compound  symmetry  functional  least unscreened plasma energy over polarisations [eV]
La-Ir-Ag-Zn compound LaIrAgZn₂  P4/nmm  ML-DFT-r2SCAN  3.70
ScWRu2  P4/mmm  ML-DFT-r2SCAN  3.55
Sb₂MnAu  P4/mmm  ML-DFT-r2SCAN  5.94
Y-Mg-Au compound Y₃Mg₇Au₄  R3m  ML-DFT-r2SCAN  2.85